compound & space group & case & functional & defect formation energy [eV] \\
\hline
orthorhombic TlFeO3 & #62 & neutral Tl vacancy, under thallium-rich conditions & ML-r²SCAN+U & 4.9 \\
ordered GeSe$_{0.5}$Te$_{0.5}$ & #26 & V$_{\mathrm{Te}}$[0] defect, Te-rich & ML-r²SCAN+rVV10 & 1.8 \\
KLiIrO$_4$ & #5 & V$_{\mathrm{O}}$[0] defect, O-rich & ML-r²SCAN & 1.4 \\
Y$_5$AgSe$_4$ & #12 & V$_{\mathrm{Y}}$[0] defect, Y-rich & ML-r²SCAN & 1.6 \\
NbIrTe$_5$ & #63 & V$_{\mathrm{Nb}}$[0] defect, Nb-rich & ML-r²SCAN & 4.1 \\
V$_3$PdPt$_4$ & #47 & v$_{\mathrm{Pt}}$[0] defect, Pt-rich & ML-r²SCAN & 2.7 \\
NCuBe$_2$ & #225 & V$_{\mathrm{Cu}}$[0] defect, Cu-rich & ML-r²SCAN & 0.0 \\
NiU2O6 & P321 & neutral O vacancy, O-rich & ML-r²SCAN & 4.8 \\
AcMn$_2$SiN & #63 & V$_{\mathrm{Ac}}$[0] defect, Ac-rich & ML-r²SCAN & 4.3 \\
GdAl$_{22}$O$_{34}$ & #2 & V$_{\mathrm{O}}$[0] defect, O-rich & ML-r²SCAN & 6.0 \\
Sn2GeTe7As3 & P1 & neutral As vacancy, As-rich & ML-r²SCAN+rVV10 & 0.5 \\
BaPtBi$_2$ & #63 & V$_{\mathrm{Ba}}$[0] defect, Ba-rich & ML-r²SCAN+rVV10 & 3.6 \\
Al$_2$GeO$_5$ & #15 & V$_{\mathrm{O}}$[0] defect, O-rich & ML-r²SCAN & 5.3 \\
Pt2Te3S & C2/m & neutral Te vacancy, Te-rich & ML-r²SCAN & 1.7 \\
KSiH$_3$ (potassium silanide) & #11 & V$_{\mathrm{K}}$[0] defect, K-rich & ML-r²SCAN & 2.6 \\
MgWO$_4$ (magnesium tungstate) & #13 & V$_{\mathrm{O}}$[0] defect, O-rich & ML-GGA-PBEsol & 5.5 \\
CaPtN & #123 & V$_{\mathrm{N}}$[0] defect, N-rich & ML-r²SCAN & 1.7 \\
ZrMnSi3O9 & C2/c & neutral O vacancy, O-rich & ML-r²SCAN & 5.8 \\
ScTa$_3$N$_6$ & #146 & V$_{\mathrm{N}}$[0] defect, N-rich & ML-r²SCAN & 2.9 \\
Hf$_8$Ag$_3$Ir$_{21}$ & #221 & V$_{\mathrm{Ir}}$[0] defect, Ir-rich & ML-r²SCAN & 1.2 \\
HfRh2Pt9 & P4/mmm & neutral Pt vacancy, Pt-rich & ML-r²SCAN & 1.0 \\
SrYCuS$_3$ & #11 & V$_{\mathrm{S}}$[0] defect, S-rich & ML-r²SCAN+D4 & 3.8 \\
GdCr$_4$Al$_8$ & #139 & V$_{\mathrm{Cr}}$[0] defect, Cr-rich & ML-r²SCAN & 1.5 \\
NiB$_8$ & #12 & V$_{\mathrm{Ni}}$[0] defect, Ni-rich & ML-r²SCAN & 1.6 \\